Surrogate-model predictions for materials that may not exist (not simulated directly)

| compound | space group | theory | remark | result |
|---|---|---|---|---|
| ScSbTe3 | R3m, #160 | ML-r²SCAN+rVV10 and r²SCAN | - | maximum longitudinal piezoelectric voltage coefficient 108 mV m/N |
| Ho2CdS4 spinel | - | ML-DFT-r2SCAN | 4f moments left out | net spin moment 0.000 μ_B/atom |